Surrogate-model predictions for known or invented materials.

formula, symmetry, case, theory, remark, result
GaHAuO2F3, Pnma, -, ML-HSE06, -, estimated E_gap 3.55 eV
monoclinic cadmium beryllium selenide CdBeSe2, Cm, -, ML-r2SCAN, -, "average LTC at 300 K excluding isotope scattering, from r2SCAN Boltzmann transport calculations 7.1 W/m-K"
CuZn(110) on KBr(110) (rock salt structure), -, -, ML-r2SCAN+rVV10 with HSE06 band edges, -, n-type SBH 2.64 eV
triclinic Sc24CrSe23S24, P1, -, ML-r2SCAN, -, formation energy -1.73 eV per atom
ZnHg2S3, Cmc21, -, ML-r2SCAN+rVV10, -, "average LTC at 300 K excluding isotope scattering, from r2SCAN Boltzmann transport calculations 0.68 W/m-K"
amorphous Si62B33Nb5 oxynitride with 46% N, -, -, ML-r2SCAN+rVV10, a learned potential made the glass, formation energy per atom -1.89 eV per atom
monoclinic yttrium bismuth oxide YBiO4, P2/c, oxygen-site nitrogen (N_O), ML-HSE06, further charges may be stable, acceptor ionization energy (0/-1) 1.95 eV
fcc rhodium, -, dilute Pd solute, ML-r2SCAN, -, solution energy relative to the elemental solute 0.32 eV
Y18Al4Tl2As2N, P4mm, (114) surface, ML-r2SCAN, -, E_vac − E_F 3.36 eV
SrAgSn2, Cmcm, (170) surface, ML-r2SCAN, -, E_vac − E_F 3.26 eV
InRuO3, R32, "In migration by the vacancy mechanism, path: the easiest", ML-r2SCAN on a learned potential's paths, -, E_m 1.45 eV
cubic Ca5Eu5Al2Cd2Cu2(211) slab, I-43m, -, ML-RPBE, -, O adsorption energy (RPBE) -2.66 eV
Mg15In7Ag2W, P63/mmc, (11-22) surface, ML-r2SCAN, -, E_vac − E_F 3.83 eV
orthorhombic Zr2NbAl intermetallic, Cmcm, (001) facet, ML-r2SCAN, -, E_vac − E_F 4.22 eV
monoclinic aluminum tin oxide Al2SnO5, P21/c, -, ML-r2SCANh, without LO-TO splitting, top zone-centre optical mode 882 cm⁻¹
tetragonal SbSnIrO6, P42nm, at T = 300 K, ML-r2SCAN+U, -, isotopically pure κ_ph 28.6 W/m-K
UV2O7(SO3), P-1, (10-1) surface, ML-r2SCAN+rVV10, -, E_vac − E_VBM 7.00 eV
Zr2Ag/BeTe(001) interface, -, -, ML-r2SCAN, -, energy per unit interface area 0.02 J/m^2
bilayer ZrTeSe4, -, -, ML-r2SCAN+rVV10, this method failed a lab check, interlayer separation energy 0.274 J/m^2
Ra6DyZn3InF24, C2/c, (011) surface, an ML model of the study of adsorption in HSE06+D4 (starting from r2SCAN's structures), -, H adsorption energy (HSE06+D4) 0.71 eV
"Si-Ti-O-N glass (cation ratio Si:Ti = 84:16, N/(N+O) = 0.4)", -, -, ML-r2SCAN, a learned potential made the glass, static dielectric constant 7.6
"Si–As–S glass (14 at.% Si, 26 at.% As and 60 at.% S)", -, -, ML-r2SCAN+D3, a learned potential made the glass, formation energy per atom -0.30 eV per atom
tetragonal tantalum lutetium boride TaLu2B2(112) slab, I4/mmm, -, ML-r2SCAN, -, specific surface energy 1.76 J/m^2
monoclinic La4TlBO9, Pm, -, ML-r2SCAN, -, "average LTC at 300 K excluding isotope scattering, from r2SCAN Boltzmann transport calculations 1.70 W/m-K"
hexagonal barium scandium palladium nitride BaSc9Pd2N3, P-6m2, -, ML-r2SCAN, -, plasma frequency 1.98 eV
orthorhombic potassium neptunium oxide K2Np2O7(101) slab, Imma, -, ML-r2SCAN+U+rVV10, -, specific surface energy 0.73 J/m^2
Te(10-10) on CoAsS(010), -, -, ML-r2SCAN+rVV10 with HSE06 band edges, -, valence band offset E_v(Te) − E_v(CoAsS) 0.93 eV
"interface of β-(InxGa1−x)2O3 (x = 0.25) with β-AlGaO3, (001) orientation, at the in-plane lattice constant of β-Al1.5In0.25Ga0.25O3", -, -, an ML model of a dielectric-dependent hybrid+SOC, this method failed a lab check, valence band offset E_v(β-In0.5Ga1.5O3) − E_v(β-AlGaO3) 0.33 eV
W(110) on B-ended YB2(0001) (aluminium diboride structure), -, -, ML-r2SCAN+rVV10, this method failed a lab check, work of separation (WoS) 6.34 J/m^2
triclinic C18H12BrN2O2Sb, P-1, -, ML-HSE06, -, estimated E_gap 2.85 eV
RbErS2, P63/mmc, "S migration by the vacancy mechanism, charge: -2, path: the easiest", ML-r2SCAN+rVV10 on a learned potential's paths, -, E_m 1.38 eV
hexagonal terbium trihydride(0001) slab, -, -, ML-r2SCAN, -, E_vac − E_F 4.08 eV